# Surrogate-model predictions

With ML-r2SCAN, we obtain for the (11-1) surface of Mg2ZrScCuS6 (P21/c) a directionally averaged tensile surface stress of 0.70 N/m. Calculations on YRbGeBr6 (P312, No. 149) with ML-r²SCAN+rVV10 yield a mh* (ab plane) of 9.1 mₑ. Calculations on CsBa3ON6F3 (C2/m, No. 12) with ML-r²SCAN+rVV10 yield a ρ of 4.38 g/cm³. With ML-r2SCAN, we obtain for ZrTiGe2 (P4/mmm) an imaginary dielectric function ε2 (interband only) at 3 eV of 15.1. Calculations on RhLa4 (I4/m, No. 87) with ML-r2SCAN (remark: probably metallic, and in good metals electrons carry most of the heat) yield a minimum phonon thermal conductivity of 0.302 W/m·K. With ML-r²SCAN+rVV10, we obtain for a neutral Ga vacancy in Ga4SnS4 (Pa-3) (Ga-rich) a change in net magnetic moment of 0.96 μB. With ML-r2SCAN, we obtain for SrLi2Ga2CN2 (F-43m) a max. piezo charge constant d (shear mode) of 6.4 pC/N. Calculations on Cu2W3Co (R-3m) with ML-r2SCAN yield a resistivity–mean free path product (ρλ) of 13.8 ×10⁻¹⁶ Ω m².